A fitted model's guesses (not simulated directly).

When a Fe/InAlAs2(001) stack is calculated with ML-DFT (r2SCAN), the interfacial energy is 3.28 J/m².
When the (01-2) surface of CsGe2Cl5 (P1) is calculated with ML-r2SCAN+rVV10, the surface formation energy is 0.17 J/m².
When Pb3GeO8 (No. 15) is calculated with ML-hybrid DFT (HSE06), the E_f is -0.93 eV per atom.
When CaLaCu3 (No. 63) is calculated with ML-DFT (r2SCAN), the E_f is -0.12 eV per atom.
We ran ML-DFT (r2SCAN) on glassy Ta2O5-Bi2O3 (27 mol% Bi2O3, balance Ta2O5) (remark: a learned potential made the glass) and found that its static relative permittivity is 22.5.
We ran ML-r2SCAN+rVV10 on CuZn(110) on top of polar orthorhombic hafnia-structured ZrO2(100) (remark: this method failed a lab check) and found that its reversible work per unit area to separate the interface into two free surfaces is 0.85 J/m².
We ran ML-r2SCAN with HSE06 band edges on Ti3Cu4 on ZnO(0001) (remark: this method failed a lab check) and found that its n-type barrier height is -0.68 eV.
We ran ML-r2SCAN+rVV10 with HSE06 band edges on a ZrTe2(0001) contact on Pd3P2S8(0001) (remark: this method failed a lab check) and found that its n-type barrier height is 0.67 eV.
We ran ML-DFT (r2SCAN) on the Zr6Ti3AlIn2N15(111) surface (No. 1) and found that its ionization potential is 4.89 eV.
When the (001) surface of Mg2Ga6Al (Amm2) is calculated with ML-DFT (r2SCAN), the workfunction is 4.13 eV.
When glassy Al2O3-TiO2-SrO (33.3 mol% Al2O3 and 12 mol% SrO, balance TiO2) is calculated with ML-r2SCAN with HSE06's shift (remark: a learned potential made the glass; this method failed a lab check), the predicted E_Tauc is 4.35 eV.
We ran ML-DFT (r2SCAN) on Y3Mg2Ru (Cmmm) and found that its elastic shear modulus is 28.5 GPa.
We ran ML-DFT (r2SCAN) on the PtSi2O6(201) surface (No. 15) and found that its surface formation energy is 1.35 J/m².
When calcium in aluminum at 650 K is calculated with ML-DFT (r2SCAN), the free energy of solute segregation to grain boundaries is -1.08 eV.
When Bi(0001) on KBr(001) (rock salt structure) is calculated with ML-r2SCAN+rVV10 with HSE06 band edges, the n-type barrier height is 2.82 eV.
When a crystalline Fe3YN4 gate on a-HfSiO4 is calculated with ML-DFT (r2SCAN) (remark: a learned potential made the glass; this method failed a lab check), the effective work function is 4.12 eV.